Machine-learning estimates (not first-principles results).

Calculations on trigonal Li$_{14}$MgNi$_{3}$N$_{6}$ (lithium magnesium nickel nitride) (P31m, No. 157) with ML-DFT (r2SCAN) yield a Drude plasma energy ħΩ_p of 2.3 eV. With ML-DFT (r2SCAN), we obtain for a (101) slab of tetragonal BaYCd$_{2}$O$_{5}$ (barium yttrium cadmium oxide) (P4/mmm, No. 123) a surface energy σ of 0.8 J m-2. With ML-r2SCAN+rVV10, we obtain for monoclinic As$_{2}$Te$_{2}$S (C2/m, No. 12) (remark: without LO-TO splitting) a highest-frequency Γ mode without LO–TO splitting of 312 cm^-1. With ML-HSEsol, we obtain for monoclinic ordered Mg$_{0.5}$Zn$_{0.5}$P$_{2}$ (Pc, No. 7) an estimated energy gap of 2.0 eV. With ML-HSE06 + SOC, we obtain for an In$_{0.75}$Al$_{0.0625}$Ga$_{0.1875}$P/Zn$_{0.875}$Mg$_{0.125}$Se heterostructure, strained to GaAs (001) (remark: this method failed a lab check) a conduction band offset E$_{c}$(Zn$_{0.875}$Mg$_{0.125}$Se) − E$_{c}$(In$_{0.75}$Al$_{0.0625}$Ga$_{0.1875}$P) of 0.1 eV. Calculations on a (11$\bar{2}$0) slab of hexagonal intermetallic Tc$_{3}$Pt (P6$_{3}$/mmc, No. 194) with ML-DFT (r2SCAN) yield a work function φ of 4.5 eV. Calculations on triclinic AgRuS$_{2}$O$_{8}$ (P$\bar{1}$, No. 2) with ML-DFT (r2SCAN) yield an electron effective mass of 17 m₀. With ML-DFT (r2SCAN), we obtain for FrH3O (Immm) an E$_{form}$ of -0.9 eV atom⁻¹. Calculations on HgMo2Se4 (P-3m1) with ML-HSEsol yield an E$_{form}$ of -0.6 eV atom⁻¹. Calculations on AlIn on top of a-ZrO$_{2}$ with ML-DFT (r2SCAN) (remark: a learned potential made the glass; this method failed a lab check) yield a WF_eff of 3.7 eV. With ML-r2SCAN+rVV10, we obtain for hexagonal LiTaTe$_{2}$ (lithium tantalum telluride) (P6$_{3}$/mmc, No. 194) (temperature: 300) a lattice contribution to the thermal conductivity at 300 K (directional average, single isotope per element, r2SCAN + BTE) of 5 W/(m·K). Calculations on Ti3CO3 (P21/m) with ML-DFT (r2SCAN) yield a B$_{0}$ of 177 GPa. Calculations on CoC6N6H3 (P-31m) with ML-hybrid DFT (HSE06) yield an E$_{form}$ of 0.2 eV atom⁻¹. With ML-DFT (r2SCAN), we obtain for hexagonal intermetallic InHf$_{2}$Re$_{6}$ (P6$_{3}$/mmc, No. 194) an estimated energy gap of 0.0 eV. Calculations on a (111) slab of cubic Sc$_{2}$O$_{3}$ (scandium oxide) (Ia$\bar{3}$, No. 206) (from the bulk band edges) with ML-hybrid DFT (HSE06) yield an IP of 7.5 eV. With ML-DFT (r2SCAN), we obtain for ScNi$_{2}$/InAlAs$_{2}$(110) a specific interfacial energy of 0.3 J m-2.